Machine-learning estimates, not calculations

tetragonal SrTiO3, Na on Sr's site next to W on Ti's site
functional: ML-predicted HSE06
remark: shallow levels aren't counted
transition level for +1/0 relative to the VBM: 3.02 eV

wurtzite AlN (P63mc), single S atom replacing N and one Ta atom in place of a host Al atom on neighbouring sites
functional: estimated HSE06
remark: shallow levels aren't counted
transition level below conduction band (+2/+1): 2.19 eV

NiSi2, Ni-site Lu with an adjacent Ni vacancy, fluorite-type
functional: ML-estimated r2SCAN
diffusion barrier: 3.32 eV

diamond, Si on C's site next to interstitial Be
functional: ML-estimated HSE06
charge-conserving binding energy for Si_C(0) + Be_i(+1) → Si_C–Be_i(+1): -0.11 eV

SiGe, ordered as zinc blende (the real alloy is random), As substituting for Si next to a Fe atom at an interstitial site
functional: ML-HSE06
binding energy of the pair in charge state +2: -0.34 eV

theta-Al2O3, complex of an interstitial Cl atom and Mg substituting for Al at nearest-neighbour separation
functional: estimated HSE06
binding energy (positive if they attract) (Mg_Al(-1) + Cl_i(0) → Mg_Al–Cl_i(-1)): 0.49 eV

rhombohedral LaAlO3, Ti on Al's site next to Ti on La's site
functional: ML-HSE06
remark: shallow levels aren't counted
ε(+1/0) above the valence band maximum: 3.92 eV

quartz (SiO2) (P3221), complex of iron on the silicon site and the oxygen vacancy
functional: surrogate HSE06
remark: shallow levels aren't counted
ε(0/-1) above the valence band maximum: 3.91 eV

o-HfO2 (Pca21), Al on the Hf sublattice as a nearest neighbour of an interstitial Li atom
functional: surrogate HSE06
binding energy in the neutral charge state: 5.53 eV

rutile SnO2 (P42/mnm), extra Ni atom between lattice sites and the Al_Sn substitutional defect side by side
functional: ML-estimated HSE06
remark: shallow levels aren't counted
+2/+1 level relative to the VBM: 0.56 eV

Ge (Fd-3m), vanadium migration by the interstitial mechanism, diamond-cubic, charge 0
functional: surrogate r2SCAN
migration barrier: 0.85 eV

monoclinic ZrO2, complex of an In_Zr substitution and a H interstitial
functional: ML-predicted HSE06
charge-conserving binding energy for In_Zr(-1) + H_i(+1) → In_Zr–H_i(0): 0.46 eV

β-Si3N4 (P63/m), Cr_i interstitial paired with an extra, interstitial Fe atom
functional: ML-HSE06
remark: shallow levels aren't counted
transition level above valence band (-1/-2): 5.34 eV

HfZrO4 (Pc), substitutional Sr on the Zr sublattice beside S replacing an O atom, an ordered alloy
functional: ML-estimated HSE06
binding energy (positive if they attract) (S_O(+4) + Sr_Zr(-2) → S_O–Sr_Zr(+2)): 2.17 eV

4H-SiC, P on C's site next to Ti on C's site
functional: estimated HSE06
binding energy for E_F pinned at the conduction band's bottom: 0.44 eV

cubic GaAs, B on Ga's site next to Fe on Ga's site
functional: estimated HSE06
binding energy of the complex formed via B_Ga(0) + Fe_Ga(0) → B_Ga–Fe_Ga(0): 0.02 eV